ML estimates.

Ca2IrPt3Ge4 (P-4m2) by ML-DFT-r2SCAN => E_form -0.8 eV atom⁻¹
non-crystalline Si₀.₆₉Ca₀.₂₄Zr₀.₀₇O₁.₃₆₉N₀.₂₆₁ by ML-DFT-r2SCAN (remark: a learned potential made the glass) => ε(0) 8
GaSb/In₀.₅Al₀.₁₂₅Ga₀.₃₇₅As₀.₁₂₅Sb₀.₈₇₅ heterojunction on GaSb(001) by ML-HSE06+SOC (remark: this method failed a lab check) => hole barrier from GaSb into In₀.₅Al₀.₁₂₅Ga₀.₃₇₅As₀.₁₂₅Sb₀.₈₇₅ 0.0 eV
monoclinic GdV₃O₉ (#11) by ML-r2SCAN+U => G 31 GPa
orthorhombic CH₆N₂O₃ (#60) by ML-r2SCAN+rVV10 => effective hole mass 6 m₀
Sr4HfO6 (R-3c), O migration by the vacancy mechanism, charge: -2, path: the easiest by ML-HSE06 on a learned potential's paths => barrier height for migration 0.6 eV
La2Ce4O11 (P21/c) by ML-DFT-r2SCAN => effective hole mass 4 m₀
RhBr₃ homobilayer by ML-r2SCAN+rVV10 (remark: this method failed a lab check) => interlayer separation energy 0.23 J/m²
Ba6SrCdSb4O18 (P-3m1), Cu on Sb's site by ML-DFT-HSE06 (remark: further charges may be stable) => acceptor ionization energy (0/1-) 0.9 eV
zincospiroffite (Zn₂Te₃O₈), Na_Zn, under the most favorable growth conditions for the defect by ML-r2SCAN with HSE06 band edges (remark: further charges may be stable) => defect formation energy at mid-gap 0.2 eV
trigonal Pd₂MnO₆ (#147) by ML-r2SCAN+U (remark: without LO-TO splitting) => ω_max(Γ) 619 cm-1
monolayer WSi2N4 on Ni(111) by ML-r2SCAN+rVV10 => ideal work of separation (unrelaxed) 0.5 J/m²
orthorhombic NaGaTeS (#24), (101) surface by ML-RPBE => energy of hydrogen adsorption with the revised Perdew–Burke–Ernzerhof (RPBE) functional 0.5 eV
hexagonal Ba₂In₃ (#194) by ML-DFT-r2SCAN => bare plasma frequency ωpl 2.2 eV
monoclinic Lu₄N₂S₃ (#12) by ML-DFT-r2SCAN => electron effective mass 0.8 m₀
rhombohedral Tb₂ReAl₃ (#146), (101̄4) surface by ML-r2SCAN+rVV10 => surface energy γ 1.7 J/m²
tetragonal Li₂HgGeO₄ (#121), Ge_Hg by ML-r2SCAN with HSE06 band edges (remark: further charges may be stable) => (1+/0) donor level above the valence band 2.4 eV
monoclinic In₂Ti₂O₇ (#12), Hᵢ, under the most favorable growth conditions for the defect by ML-r2SCAN with HSE06 band edges (remark: further charges may be stable) => defect formation energy at mid-gap 0.0 eV
non-crystalline Al₀.₆₅La₀.₁₈Mg₀.₁₇O₁.₂₇₁N₀.₀₉₆ by ML-r2SCAN+rVV10 (remark: a learned potential made the glass) => formation energy relative to the pure elements -3.1 eV atom⁻¹
tetragonal Zr₃GeO₈ (#121), N_O, under the most favorable growth conditions for the defect by ML-r2SCAN with HSE06 band edges (remark: further charges may be stable) => defect formation energy at mid-gap 2.1 eV
Fm-3m TiC(100) on R-3m Bi2Te3(0001) by ML-r2SCAN+rVV10 with HSE06 band edges (remark: this method failed a lab check) => barrier height ΦBn -0.6 eV
tetragonal KNa₄Mg₄V₄O₁₆F (#82) by ML-r2SCAN, quasi-harmonic to first order => mean linear thermal expansion coefficient at room temperature from r2SCAN 16 ppm/K
tetragonal V₃Si₄As₂ (#129), (001) surface by ML-DFT-r2SCAN => electron work function 5.1 eV
non-crystalline Ge₁₁Se₅₆Bi₃₃ by ML-r2SCAN with HSE06's shift (remark: a learned potential made the glass; this method failed a lab check) => predicted optical gap E_opt from Tauc extrapolation 1.4 eV
Sb2Te2S (R-3m), S on Te's site, in the growth that favours it most by ML-r2SCAN+rVV10 with HSE06 band edges (remark: further charges may be stable) => defect formation energy at mid-gap 0.2 eV
4H-SiC(0001̄)–NiAl interface by ML-r2SCAN with HSE06 band edges (remark: this method failed a lab check) => barrier height ΦBn 1.5 eV
monolayer PtTe2 on Pt3Sn(111) by ML-r2SCAN+rVV10 => ideal work of separation (unrelaxed) 1.4 J/m²
non-crystalline As₂₁Se₄₉Te₃₀ by ML-r2SCAN+D3 (remark: a learned potential made the glass) => energy of formation (E_form) 0.0 eV atom⁻¹
In(101) on Ti-ended PbTiO3(100) (tetragonal perovskite structure) by ML-r2SCAN+rVV10 (remark: this method failed a lab check) => work of separation (WoS) 0.7 J/m²
trigonal ZnGeTe₂ (#156), T = 300 K by ML-DFT-r2SCAN => lattice thermal conductivity κl in the absence of isotopic disorder 2.5 W/m·K
monoclinic CuCrF₅ (#15) by ML-r2SCAN+U and HSE06 => optical dielectric constant 2.5
rhombohedral NaDySe₂ (#166), Zr_Dy by ML-DD-RSH-CAM (remark: further charges may be stable; 4f levels left out) => acceptor ionization energy (0/1-) 3.0 eV